Machine-learning estimates, not calculations

| formula | functional | remark | interfacial work of separation [J m⁻²] |
|---|---|---|---|
| Fm-3m TiN(100) on F-43m InAs(110) | ML-predicted r2SCAN+rVV10 | this method failed a lab check: work of separation | 0.79 |
| orthorhombic BaMgF4(010) covered by D8m W5Si3(100) | ML-predicted r2SCAN+rVV10 | this method failed a lab check: work of separation | 0.61 |
| monoclinic Cu6Sn5(110) covered by D0a Cu3Al(001) | ML-predicted r2SCAN+rVV10 | - | 2.54 |
| orthorhombic AgCuS(010) covered by cubic ZrOS(100) | ML-predicted r2SCAN+rVV10 | - | 1.4 |
| orthorhombic BaCl2(100) covered by B1 MgO(100) | ML-predicted r2SCAN+rVV10 | - | 0.26 |
| Fm-3m Ag(111) on Fm-3m SrF2(110) | ML-predicted r2SCAN+rVV10 | this method failed a lab check: work of separation | 0.41 |
| rhombohedral double perovskite Ba2BiSbO6(11-20) covered by pyrite-type PdAs2(110) | ML-predicted r2SCAN+rVV10 | this method failed a lab check: work of separation | 1.04 |
| orthorhombic Ta3S2(010) covered by hexagonal NbN(10-12) | ML-predicted r2SCAN+rVV10 | - | 2 |
| cubic NaCl(100) covered by matlockite-type BaHCl(001) | ML-predicted r2SCAN+rVV10 | - | 0.22 |
| orthorhombic perovskite YScO3(100) covered by hexagonal WC(11-20) | ML-predicted r2SCAN+rVV10 | this method failed a lab check: work of separation | 1.79 |
| R-3m RbHoO2(0001) on P-3m1 Pd3P2S8(0001) | ML-predicted r2SCAN+rVV10 | - | 0.56 |
| P-3m1 HfTe2(0001) on F-43m BAs(110) | ML-predicted r2SCAN+rVV10 | this method failed a lab check: work of separation | 0.33 |